At the ML-r²SCAN level, CaCuSn [Pnma] shows a second-order elastic constant C13 of 38 GPa.